## tetragonal Ca2Mg2GeSi [P4mm], Li-on-Mg substitution
ML-DD-RSH-CAM results
remark: further charges may be stable
transition level above valence band (0/-1): 0.00 eV

## hexagonal In2TcFe3(10-10) surface [P63/mmc]
ML-RPBE results
adsorption energy of H by RPBE: -0.43 eV

## Sn2WO6 [Cc]
ML-r²SCAN+U results
shear modulus: 77 GPa

## Al0.5625Ga0.4375As0.625Sb0.375/AlAs interface (substrate: GaAs(110))
ML-HSE06 with spin–orbit coupling results
remark: this method failed a lab check
hole barrier from the first layer into the second: 0.92 eV

## cubic TiN(100) on a hexagonal BaAgP(10-12) substrate
ML-r²SCAN+rVV10 with HSE06 band edges results
remark: this method failed a lab check
electron barrier: 0.31 eV

## Si0.54La0.28Y0.18O1.77 glass
ML-DFT (r2SCAN) results
remark: a learned potential made the glass
predicted gap with tail states: 4.59 eV

## monolayer SnSe2 on AuIn2(111)
ML-r²SCAN+rVV10 with HSE06 band edges results
remark: this method failed a lab check
electron barrier: 0.04 eV

## monoclinic calcium wolframate [C2/m]
ML-r²SCANh results
static permittivity: 5.90

## rhombohedral Sr3HoRhO6 [R-3c]
ML-DFT (r2SCAN) results
remark: 4f levels left out
predicted band gap: 2.65 eV

## orthorhombic PdAu2Si2Se6 [Pbam]
ML-r²SCAN+rVV10 results
mean lattice thermal conductivity with one isotope of each element at 300 K by the Boltzmann equation in r2SCAN: 2.01 W/(m K)

## tetragonal CdZn3Be4Se8 [P-42m], Se_Zn + Zn_Se antisite pair, charge: 0
ML-DFT (r2SCAN) results
energy to exchange two nearby atoms: 4.75 eV

## monoclinic vanadium(III) metaphosphate [Cc]
ML-r²SCAN+U+rVV10 results
hole mass: 13.8 m_e

## KTaxSb1−xO3 (x = 0.75)/BaxSr1−xTiO3 (x = 0.5) interface (substrate: LaGa0.75Sc0.25O3(001))
an ML model of a dielectric-dependent hybrid with spin–orbit coupling results
remark: this method failed a lab check
hole barrier from the first layer into the second: -0.77 eV

## orthorhombic lithium manganese(III,IV) oxide(101) surface [Imma], from the bulk band edges
ML-hybrid DFT (HSE06) results
ionization energy: 5.03 eV

## cubic Hf12Mg2Ni4C3 [F-43m]
ML-DFT (r2SCAN) results
bulk modulus: 143 GPa

## triclinic Y7Mn8CeGe8O48 [P-1]
ML-r²SCAN+U results
predicted band gap: 0.17 eV

## BaxPb1−xTiO3 (x = 0.5)/SrSnO3 interface (substrate: SrTiO3(001))
an ML model of a dielectric-dependent hybrid with spin–orbit coupling results
remark: this method failed a lab check
hole barrier from the first layer into the second: 1.77 eV

## Nb0.62Hf0.28Ta0.1O2.36 glass
ML-r²SCAN with HSE06's shift results
remark: a learned potential made the glass; this method failed a lab check
predicted Tauc gap: 4.27 eV

## Li2CaF4 [P4122], (210) surface
ML-r²SCAN+rVV10 results
surface energy: 0.71 J/m2

## β-(AlxGa1−x)2O3 (x = 0.375)/β-AlInxGa1−xO3 (x = 0.5) interface (substrate: β-Al1.5Ga0.5O3(−201))
an ML model of a dielectric-dependent hybrid with spin–orbit coupling results
remark: this method failed a lab check
electron barrier from the first layer into the second: -0.50 eV

## rhombohedral Hf12BW2N12O13 [R-3]
ML-DFT (r2SCAN) results
mean linear thermal expansion at 300 K: 5.5 ppm/K

## EuAg2SnS4 [I222], (010) surface
ML-r²SCAN+rVV10 results
ionization energy: 4.83 eV

## tetragonal Zn2HfO4 [P4122], Hf_Zn + Zn_Hf antisite pair, charge: 0
ML-DFT (r2SCAN) results
energy to exchange two nearby atoms: 0.57 eV

## triclinic Cd23SnNi24 [P-1]
ML-r²SCAN+U results
predicted band gap: 0.00 eV